Output of a DFT surrogate (not simulated directly):

When CdS7Ti3 [P-1] is calculated with ML-HSE06, the estimated band gap is 0.99 eV.